Machine-learning estimates, not calculations

ML-r2SCAN+rVV10 predicts that P63/mmc Zr2InN(0001) on I4/mcm TiSb2(110) has a work of separation W<sub>sep</sub> of 3.48 J m⁻². ML-r2SCAN+rVV10 predicts that a film of TmIn<sub>3</sub> (111) (Pm-3m) on TaB<sub>2</sub> (10-12) (P6/mmm) has a work of separation W<sub>sep</sub> of 2.76 J m⁻². ML-r2SCAN+rVV10 predicts that a film of TaB<sub>2</sub> (10-11) (P6/mmm) on NbRu (111) (P4/mmm) has a work of separation W<sub>sep</sub> of 4.07 J m⁻². ML-r2SCAN+rVV10 predicts that a film of Ru (0001) (P6<sub>3</sub>/mmc) on LaMg<sub>3</sub> (111) (Fm-3m) has a work of separation W<sub>sep</sub> of 3.31 J m⁻². ML-r2SCAN+rVV10 predicts that a film of CuAl (11-2) (C2/m) on Pb (110) (Fm-3m) has a work of separation W<sub>sep</sub> of 1.5 J m⁻². ML-r2SCAN+rVV10 predicts that a film of CaAg (111) (Cmcm) on MoP<sub>2</sub> (111) (Cmc2<sub>1</sub>) has a work of separation W<sub>sep</sub> of 2.07 J m⁻². ML-r2SCAN+rVV10 predicts that a film of SrCaSi (001) (Pnma) on GaS (0001) (P6<sub>3</sub>/mmc) has a work of separation W<sub>sep</sub> of 0.79 J m⁻². ML-r2SCAN+rVV10 gives Ir (111) on top of NiSi<sub>2</sub> (111) (remark: this method has passed no lab check, and failed one on pairs that react) a work of separation W<sub>sep</sub> of 4.25 J m⁻².